{"compound": "Sr2Bi5O9", "space_group": "P4/mmm, tetragonal", "method": "ML-r²SCAN+rVV10", "density [g cm⁻³]": 8.07}
{"compound": "CaMgZnIn4Mo", "space_group": "Cm, monoclinic", "method": "ML-DFT (r2SCAN)", "R at λ = 633 nm [%]": 57.6}